Rough figures, taken from calculations and perturbed at random

Compound  Symmetry  System  Method  Remark  Result
zincblende ZnSe  F-43m  diffusion of the Ca_Zn-V_Zn complex, q = -2  approximate HSE06  The r2SCAN search in 128 sites also met a path whose top is at only about 1.3 eV  migration barrier (in all three dimensions) 1.68 eV
cubic Sc2O3  Ia-3  Si at the Sc position paired with Si at the Sc position  approximate HSE06  the host may rearrange around Si_Sc–Si_Sc(+4)  binding energy (positive if they attract) (Si_Sc(+1) + Si_Sc(+1) + 2 h⁺ → Si_Sc–Si_Sc(+4)) 0.82 eV